Estimates, from a fitted model

Table. ML-estimated Debye temperature [K].
TlP is 201
SrFe4Ir2 is 275
scandium telluride (ScTe3) is 192
barium niobium sulfide (BaNb4S8) is 314
LaSi2Ir3 is 376
LuInPt4 is 230
Na0.51Ca0.49Cu3Ru4O12 is 526
Ga-Ni-Pt-Ir compound Ga0.61Ni0.46Pt0.651Ir0.279 is 260